- Pd2Cu2As [C2/m]: ML-r2SCAN elastic constant C66 40.5 GPa